Surrogate-model predictions

{"compound": "Au(111) grown on Ti4O5(101)", "method": "ML-r2SCAN+rVV10", "work of interfacial separation [J/m²]": 3.1}
{"compound": "Hf3Si2(110) grown on TiO2(101) [I4_1/amd]", "method": "ML-r2SCAN+rVV10", "remark": "this method failed a lab check: work of separation", "work of interfacial separation [J/m²]": 3.39}